Estimated by a model fitted to DFT

According to ML-predicted r2SCAN+rVV10, cubic Al(100) on top of cubic Fe3O4(110) has a W_sep of 2 J m⁻².

At the ML-predicted r2SCAN+rVV10 level, orthorhombic IrSi(101) on top of tetragonal GeO2(110) (remark: this method failed a lab check: work of separation) shows a W_sep of 1.2 J m⁻².

According to ML-predicted r2SCAN+rVV10, hexagonal Cd(0001) on top of tetragonal ScPO4(100) (remark: this method failed a lab check: work of separation) has a W_sep of 0.5 J m⁻².

At the ML-predicted r2SCAN+rVV10 level, orthorhombic PdSe2(001) on top of tetragonal ZrO2(001) shows a W_sep of 0.3 J m⁻².

According to ML-predicted r2SCAN+rVV10, Fm-3m TiN(100) on Im-3m Cs(110) has a W_sep of 0.3 J m⁻².

According to ML-predicted r2SCAN+rVV10, orthorhombic Pd7Se4(110) on top of hexagonal AlTi4N3(0001) has a W_sep of 4.4 J m⁻².

At the ML-predicted r2SCAN+rVV10 level, Pnma Co2Si(101) on P4/mmm K2PtCl4(100) (remark: this method failed a lab check: work of separation) shows a W_sep of 0.4 J m⁻².

According to ML-predicted r2SCAN+rVV10, cubic ZrC(100) on top of cubic BeS(110) (remark: this method failed a lab check: work of separation) has a W_sep of 1.1 J m⁻².

According to ML-predicted r2SCAN+rVV10, the TiAl(101)/O-terminated PtCoO2(0001) (delafossite type) interface (remark: this method has passed no lab check, and failed one on pairs that react) has a W_sep of 4.7 J m⁻².

At the ML-predicted r2SCAN+rVV10 level, cubic Cu3Au(111) on top of cubic InTe(111) shows a W_sep of 1.5 J m⁻².

At the ML-predicted r2SCAN+rVV10 level, cubic ZrRu(111) on top of rhombohedral Ti2O3(0001) shows a W_sep of 2.6 J m⁻².

At the ML-predicted r2SCAN+rVV10 level, hexagonal TiSe(10-10) on top of hexagonal Zn(0001) shows a W_sep of 0.7 J m⁻².

According to ML-predicted r2SCAN+rVV10, rhombohedral Sr2NBr(10-11) on top of cubic NaCl(100) has a W_sep of 0.4 J m⁻².

According to ML-predicted r2SCAN+rVV10, hexagonal NbGe2(10-10) on top of hexagonal NbAu2(10-11) has a W_sep of 2.9 J m⁻².

According to ML-predicted r2SCAN+rVV10, cubic LaPd3(110) on top of hexagonal WN(10-10) has a W_sep of 2.2 J m⁻².

According to ML-predicted r2SCAN+rVV10, trigonal IrGe4(0001) on top of cubic GaN(111)B (remark: this method failed a lab check: work of separation) has a W_sep of 3.1 J m⁻².

According to ML-predicted r2SCAN+rVV10, cubic TiPtSn(110) on top of tetragonal HfSiO4(100) has a W_sep of 1.5 J m⁻².

According to ML-predicted r2SCAN+rVV10, Im-3m Nb(111) on R-3m GaGeTe(0001) (remark: this method failed a lab check: work of separation) has a W_sep of 1.7 J m⁻².

According to ML-predicted r2SCAN+rVV10, tetragonal CoF2(110) on top of trigonal SnSe2(0001) has a W_sep of 0.3 J m⁻².

According to ML-predicted r2SCAN+rVV10, tetragonal Ni2B(110) on top of trigonal PbSb2O6(10-11) (remark: this method failed a lab check: work of separation) has a W_sep of 2 J m⁻².

According to ML-predicted r2SCAN+rVV10, cubic Pd(111) on top of hexagonal CdBr2(0001) [4H polytype] (remark: this method failed a lab check: work of separation) has a W_sep of 0.5 J m⁻².

At the ML-predicted r2SCAN+rVV10 level, AgMg(110) on GeO2(100) (rutile structure) (remark: this method failed a lab check: a work of adhesion's change between two substrates) shows a W_sep of 1.4 J m⁻².

According to ML-predicted r2SCAN+rVV10, tetragonal MnIr(112) on top of rhombohedral Sb(0001) has a W_sep of 2.1 J m⁻².

At the ML-predicted r2SCAN+rVV10 level, cubic YNi2(110) on top of rhombohedral ZnTiO3(10-14) (remark: this method failed a lab check: work of separation) shows a W_sep of 2.6 J m⁻².